# A fitted model's guesses for materials that may not exist

When Ba2PdHfO6 (P21/c) is calculated with ML-r2SCAN (remark: without LO-TO splitting), the highest zone-center phonon frequency is 772 cm⁻¹.